ML-r2SCAN+rVV10 with HSE06 band edges gives a F4̄3m ZnS(110)/I4/mcm Ba₃SiO₅(001) junction a valence band offset of ZnS with respect to Ba₃SiO₅ of -0.90 eV.
ML-r2SCAN gives amorphous silicon aluminum yttrium zirconium oxynitride (Si₀.₇₅Al₀.₁Y₀.₀₉Zr₀.₀₆O₀.₉₉₃N₀.₆₀₈) (remark: a learned potential made the glass) a dielectric constant κ (static) of 8.2.
ML-r2SCAN+rVV10 predicts that Pnma IrGe(001) on Pm-3m BaSnO3(100) (remark: this method failed a lab check) has an interfacial work of separation of 1.85 J m⁻².
ML-r2SCAN gives ErSi on InP(001) an interface energy per unit area of -0.39 J m⁻².